Machine-learning estimates, not calculations

Task: estimate the ML-predicted HSE06 result for the F_O-Si_O pair in alpha-quartz SiO2 (remark: shallow levels aren't counted).
Answer: 0/-1 level, VBM-referenced 4.17 eV

Q: What does estimated HSE06 give for As on C's site next to interstitial Cu in diamond (remark: shallow levels aren't counted)?
A: The transition level above valence band (+1/0) is 2.68 eV.